Estimates for ideal, clean interfaces

| Formula | Theory | Remark | Result |
|---|---|---|---|
| K2PdCl6(111) on top of SiO2(001) [P41212] | ML-estimated r2SCAN+rVV10 | - | work of separation per unit area 0.93 J/m² |
| β-Co(110) on top of SrTiO3(110) | ML-estimated r2SCAN+rVV10 | this method failed a lab check: work of separation | work of separation per unit area 1.29 J/m² |
| P63/mmc Ti2AlC(0001) on Pnma PdSi(101) | ML-estimated r2SCAN+rVV10 | - | work of separation per unit area 4.02 J/m² |
| Im-3m Mo(110) on I-42m Ag2BaGeS4(100) | ML-estimated r2SCAN+rVV10 | this method failed a lab check: work of separation | work of separation per unit area 2.33 J/m² |
| Re(10-10) on top of Pb(111) | ML-estimated r2SCAN+rVV10 | - | work of separation per unit area 2.53 J/m² |
| KBr(110) on top of NaF(100) | ML-estimated r2SCAN+rVV10 | - | work of separation per unit area 0.25 J/m² |
| hexagonal Co(0001) on top of PdAs2(100) | ML-estimated r2SCAN+rVV10 | - | work of separation per unit area 2.54 J/m² |
| TiC(100) on top of AlB2(0001) | ML-estimated r2SCAN+rVV10 | - | work of separation per unit area 2.48 J/m² |
| MnAl(001) on top of IrGe4(10-11) | ML-estimated r2SCAN+rVV10 | - | work of separation per unit area 2.78 J/m² |
| CuPd(110) in contact with LiCl(001) (rock salt type) | ML-estimated r2SCAN+rVV10 | this method failed a lab check: a work of adhesion's change between two substrates | interface separation energy 0.55 J/m² |
| HfRu(100) on top of Ta3B2(100) | ML-estimated r2SCAN+rVV10 | - | work of separation per unit area 6.32 J/m² |
| Cmcm VB(010) on Fm-3m PaN(100) | ML-estimated r2SCAN+rVV10 | - | work of separation per unit area 2.97 J/m² |